Machine-learning estimates, not calculations

formula & space group & system & functional & result \\
\hline
monoclinic ZrO2 & - & Ga_O-Li_Zr complex & surrogate HSE06 & binding energy (positive if they attract) (Ga_O(-2) + Li_Zr(-3) → Ga_O–Li_Zr(-5)) -0.77 eV \\
β-Ga2O3 & - & Li_Ga-Y_Ga complex & surrogate HSE06 & binding energy (positive if they attract) (Fermi level at the conduction band's bottom) 0.2 eV \\
wurtzite GaN & P63mc & F_N-S_N pair & surrogate HSE06 & binding energy (positive if they attract) (Fermi level at the valence band's top) -0.79 eV \\
m-HfO2 & - & Nb atom occupying a Hf site paired with a Ta atom occupying a Hf site & ML-HSE06 & binding energy at E_F = mid-gap -0.15 eV \\
α-quartz SiO2 & P3221 & P substituting for Si paired with the Na-on-Si substitution at nearest-neighbour distance & ML-HSE06 & binding energy (positive if they attract) (Na_Si(0) + P_Si(+1) → Na_Si–P_Si(+1)) 1.36 eV \\
wurtzite AlN & P63mc & Zn at a site normally held by Al as a nearest neighbour of the Y-on-Al substitution & estimated HSE06 & binding energy evaluated at the conduction band's bottom 0.05 eV \\
Hf0.5Zr0.5O2 in hafnia's polar orthorhombic form, with Hf and Zr in alternate (001) planes & - & nearest-neighbor pair of Sb replacing a Hf atom and N on the O site & ML-estimated HSE06 & binding energy (positive if they attract) (between neutral defects) 3.1 eV \\
α-quartz GeO2 & P3121 & Te on O's site next to interstitial Be & ML-estimated HSE06 & binding energy in the neutral charge state 0.87 eV \\
2H-MoS2 & P63/mmc & W on Mo's site next to Zn on Mo's site & estimated HSE06 & binding energy (positive if they attract) (Fermi level at the conduction band's bottom) -0.08 eV \\
α-Al2O3 & - & Be_Al-Mn_Al complex & surrogate HSE06 & binding energy (positive if they attract) (Be_Al(+1) + Mn_Al(+2) → Be_Al–Mn_Al(+3)) -0.14 eV \\
zinc-blende ZnSe & - & interstitial Be atom paired with substitutional Mo on the Zn site at nearest-neighbour distance & ML-predicted HSE06 & binding energy of the neutral pair 0.98 eV \\
zinc-blende GaP & - & Nb_Ga-W_Ga pair & surrogate HSE06 & binding energy with the Fermi level at the conduction band's bottom 0.24 eV \\
rutile SnO2 & - & interstitial Ni as a nearest neighbour of the Sn vacancy & ML-HSE06 & binding energy (positive if they attract) (v_Sn(0) + Ni_i(+1) → v_Sn–Ni_i(+1)) 3.63 eV \\
Cu2O & Pn-3m & S on O's site next to Si on Cu's site & ML-estimated HSE06 & energy lowering upon pairing, S_O(0) + Si_Cu(0) → S_O–Si_Cu(0) 0.01 eV \\
4H-SiC & - & extra H atom between lattice sites and an extra Na atom between lattice sites on neighbouring sites & ML-estimated HSE06 & binding energy at E_F = mid-gap 0.5 eV \\
wurtzite ZnO & - & nearest-neighbor pair of an extra, interstitial N atom and substitutional Se on the O sublattice & ML-HSE06 & binding energy (positive if they attract) (Fermi level at the valence band's top) 0.24 eV \\
zinc-blende ZnS & F$\bar{4}$3m, no. 216 & zirconium substitutional on zinc paired with interstitial vanadium & surrogate DFT-HSE06 & binding energy (positive if they attract) (between neutral defects) 0.32 eV \\
β-Si3N4 & P63/m & Sr substituting for Si adjacent to one Zn atom in place of a host Si atom & estimated HSE06 & neutral binding energy 1.49 eV \\
cubic BAs & F-43m & nearest-neighbor pair of a molybdenum atom occupying a boron site and substitutional carbon on the arsenic sublattice & surrogate HSE06 & neutral binding energy 2.39 eV \\
diamond cubic Si & - & single Se atom replacing Si immediately neighbouring the Cu_i defect & surrogate HSE06 & binding energy for Se_Si(0) + Cu_i(+1) → Se_Si–Cu_i(+1) 0.64 eV \\
germanium & - & nearest-neighbor pair of manganese on the germanium site and substitutional gallium on the germanium sublattice & surrogate HSE06 & binding energy (positive if they attract) (Fermi level at the conduction band's bottom) -0.04 eV \\
diamond & - & nearest-neighbour pair of substitutional Al on the C site and the Mn_i defect & surrogate HSE06 & defect-pair binding energy for Al_C(-1) + Mn_i(0) → Al_C–Mn_i(-1) 1.06 eV \\
zinc-blende SiGe & - & Cr_i defect in the first coordination shell of Br on the Ge sublattice, an ordered alloy & estimated HSE06 & binding energy (positive if they attract) (Br_Ge(0) + Cr_i(0) → Br_Ge–Cr_i(0)) 1.21 eV \\
hexagonal La2O3 & P-3m1 & zinc at a lanthanum site next to interstitial iron & ML-predicted HSE06 & charge-conserving binding energy for Zn_La(-3) + Fe_i(0) → Zn_La–Fe_i(-3) 0.98 eV \\
zinc-blende InP & - & complex of substitutional Ga on the In sublattice and substitutional Se on the P sublattice & ML-predicted HSE06 & binding energy (attraction positive) for Ga_In(0) + Se_P(+1) → Ga_In–Se_P(+1) -0.01 eV \\
bulk hexagonal BN & - & Br on N's site next to Fe on B's site & ML-predicted HSE06 & pair binding energy (Br_N(0) + Fe_B(-1) → Br_N–Fe_B(-1)) 1.39 eV \\
CuAu-I ordered InGaAs2 & - & Be_Ga-Re_Ga pair, an ordered alloy & estimated HSE06 & binding energy evaluated at the conduction band's bottom 0.1 eV \\
MgO & Fm-3m, no. 225 & missing O atom adjacent to the vanadium interstitial & ML-predicted HSE06 & complex binding energy (positive means attraction) for v$_{O}$ (q = 0) + vanadium$_{i}$ (q = +1) → (v$_{O}$–vanadium$_{i}$) (q = +1) 1.22 eV \\